Properties predicted by machine learning for materials that may not exist (not calculations)

When amorphous B37Si27N23Al13 oxide is calculated with ML-r2SCAN+rVV10 (remark: a learned potential made the glass), the Young's modulus E is 50 GPa.
We ran ML-r2SCAN+rVV10 on a-NaSeS (atomic ratio Na:Se:S = 50:17:33) (remark: a learned potential made the glass) and found that its Young's modulus E is 26 GPa.
We ran ML-r2SCAN+rVV10 on amorphous Al56P28Pb16 oxynitride with 6% N (remark: a learned potential made the glass) and found that its Young's modulus E is 81 GPa.
When a-Si–La–B–O–N (29.6 at.% Si, 5.6 at.% La, 4.8 at.% B, 30 at.% O and 30 at.% N) is calculated with ML-r2SCAN+rVV10 (remark: a learned potential made the glass), the Young's modulus E is 122 GPa.
We ran ML-r2SCAN+rVV10 on a-GeTeSeS (atomic ratio Ge:Te:Se:S = 18:22:44:16) (remark: a learned potential made the glass) and found that its Young's modulus E is 15 GPa.
We ran ML-r2SCAN+rVV10 on a-GaAsSeS (atomic ratio Ga:As:Se:S = 21:30:30:19) (remark: a learned potential made the glass) and found that its Young's modulus E is 28 GPa.
When a-Ga18.3Sn9.9In9.9O62 is calculated with ML-r2SCAN+rVV10 (remark: a learned potential made the glass), the Young's modulus E is 120 GPa.
When a-ZnSiPTe (atomic ratio Zn:Si:P:Te = 16:35:7:42) is calculated with ML-r2SCAN+rVV10 (remark: a learned potential made the glass), the Young's modulus E is 35 GPa.
When a-GeAsTeS (atomic ratio Ge:As:Te:S = 47:15:12:26) is calculated with ML-r2SCAN+rVV10 (remark: a learned potential made the glass), the Young's modulus E is 38 GPa.
When a-MgSbTe (atomic ratio Mg:Sb:Te = 54:35:11) is calculated with ML-r2SCAN+rVV10 (remark: a learned potential made the glass), the Young's modulus E is 43 GPa.
We ran ML-r2SCAN+rVV10 on amorphous Ga63Si28W9 oxide (remark: a learned potential made the glass) and found that its Young's modulus E is 72 GPa.
We ran ML-r2SCAN+rVV10 on a-Al–Hf–O–N (25.9 at.% Al, 13.9 at.% Hf, 46.9 at.% O and 13.2 at.% N) (remark: a learned potential made the glass) and found that its Young's modulus E is 166 GPa.
When a-Hf26Si7.3O66.7 is calculated with ML-r2SCAN+rVV10 (remark: a learned potential made the glass), the Young's modulus E is 127 GPa.
When amorphous B85Si15 oxide is calculated with ML-r2SCAN+rVV10 (remark: a learned potential made the glass), the Young's modulus E is 32 GPa.
We ran ML-r2SCAN+rVV10 on a-InGeSe (atomic ratio In:Ge:Se = 16:8:76) (remark: a learned potential made the glass) and found that its Young's modulus E is 20 GPa.
When amorphous Ta42Zr35Ge23 oxide is calculated with ML-r2SCAN+rVV10 (remark: a learned potential made the glass), the Young's modulus E is 95 GPa.